Calculated results with some random noise added

alpha-quartz SiO2 [P3_221, no. 154], hydrogen–carbon defect pair (H_{i}–C_{O}) by approximate HSE06 => association energy (Fermi energy at the conduction band edge, > 0 is attractive) -0.81 eV